Estimated by a model fitted to DFT

HfB₂ (0001)/ThCl₄ (101) by surrogate r²SCAN+rVV10 (remark: this method failed a lab check: work of separation) -> work of separation 1.24 J/m²
RuAl(110) on Pb-ended PbTiO3(100) (tetragonal perovskite structure) by surrogate r²SCAN+rVV10 (remark: this method failed a lab check: a work of adhesion's change between two substrates) -> work of separation 1.23 J/m²
Fm-3m Ir(100) on Fm-3m SnF3(100) by surrogate r²SCAN+rVV10 (remark: this method failed a lab check: work of separation) -> work of separation 0.73 J/m²
BiTi₈O₇ (010)/SrPd₂ (100) by surrogate r²SCAN+rVV10 -> work of separation 1.94 J/m²
P-43m Cu3NbSe4(100) on Cmc21 Ca3Ti2O7(100) by surrogate r²SCAN+rVV10 -> work of separation 0.99 J/m²
Pm-3m Sc3InN(111) on Fm-3m SrF2(111) by surrogate r²SCAN+rVV10 (remark: this method failed a lab check: work of separation) -> work of separation 1.25 J/m²
Nb₃Te (111)/hexagonal Co (0001) by surrogate r²SCAN+rVV10 -> work of separation 3.54 J/m²
Ta₃B₂ (111)/rhombohedral MoS₂ (0001) by surrogate r²SCAN+rVV10 (remark: this method failed a lab check: work of separation) -> work of separation 1.36 J/m²
Ni₃Se₂ (10-11)/As₂Se₃ (010) by surrogate r²SCAN+rVV10 (remark: this method failed a lab check: work of separation) -> work of separation 0.51 J/m²
Na (110)/rhombohedral BaTiO₃ (11-20) by surrogate r²SCAN+rVV10 (remark: this method failed a lab check: work of separation) -> work of separation 0.99 J/m²
Nb₃Si₂ (100)/PtCoO₂ (11-20) by surrogate r²SCAN+rVV10 -> work of separation 3.95 J/m²
Mo₃Ge (111)/SmSI (0001) by surrogate r²SCAN+rVV10 (remark: this method failed a lab check: work of separation) -> work of separation 0.82 J/m²
ScPt₃ (100)/BaZrN₂ (001) by surrogate r²SCAN+rVV10 (remark: this method failed a lab check: work of separation) -> work of separation 2.11 J/m²
LuIr₂ (111)/IrO₂ (101) by surrogate r²SCAN+rVV10 -> work of separation 4.63 J/m²
P4/mmm NbRu(101) on Fd-3m LaPt2(110) by surrogate r²SCAN+rVV10 -> work of separation 3.63 J/m²
P63/mmc AuSn(0001) on R-3c Cr2O3(0001) by surrogate r²SCAN+rVV10 (remark: this method failed a lab check: work of separation) -> work of separation 1.41 J/m²
Ti₂GaN (0001)/CuAl (11-2) by surrogate r²SCAN+rVV10 -> work of separation 4.06 J/m²
Ag (110)/LaRh₂ (110) by surrogate r²SCAN+rVV10 -> work of separation 2.28 J/m²
TmAu (110)/Cu₂SnTe₃ (121) by surrogate r²SCAN+rVV10 -> work of separation 1.71 J/m²
I4/m Nb5Se4(110) on Fm-3m Rh2P(111) by surrogate r²SCAN+rVV10 -> work of separation 1.68 J/m²
SrHg (100)/PaIr₃ (100) by surrogate r²SCAN+rVV10 -> work of separation 3.21 J/m²
R-3m CaUO4(01-12) on P-3m1 Ho2O2Se(0001) by surrogate r²SCAN+rVV10 -> work of separation 1.65 J/m²
Mo (100)/Cu₃AsS₄ (110) by surrogate r²SCAN+rVV10 (remark: this method failed a lab check: work of separation) -> work of separation 3.56 J/m²
Co₂FeGa (100)/PtCoO₂ (0001) by surrogate r²SCAN+rVV10 -> work of separation 5.83 J/m²
NbB₂ (0001)/AgScO₂ (11-20) by surrogate r²SCAN+rVV10 (remark: this method failed a lab check: work of separation) -> work of separation 2.97 J/m²
hexagonal NbN (10-12)/hexagonal BN (0001) by surrogate r²SCAN+rVV10 (remark: this method failed a lab check: work of separation) -> work of separation 0.87 J/m²
Sb (0001) on top of VC (110) by surrogate r²SCAN+rVV10 (remark: this method has passed no lab check, and failed one on pairs that react) -> work of separation 1.48 J/m²
YGe₃ (021)/La₂BiO₂ (101) by surrogate r²SCAN+rVV10 -> work of separation 1.31 J/m²
Co₂Si (100)/Rb₂PtCl₆ (100) by surrogate r²SCAN+rVV10 (remark: this method failed a lab check: work of separation) -> work of separation 0.77 J/m²
Ba₂CaWO₆ (110)/SrS (100) by surrogate r²SCAN+rVV10 -> work of separation 1.32 J/m²
Ho₂O₂Se (01-11)/CsCuO (110) by surrogate r²SCAN+rVV10 -> work of separation 0.38 J/m²
In (101)/FeNi (101) by surrogate r²SCAN+rVV10 -> work of separation 2.4 J/m²